Al₁₅Zn₈BO₃₂ (R3̄m, rhombohedral)
functional: ML-r2SCAN
ab-plane hole mass: 5.7 m₀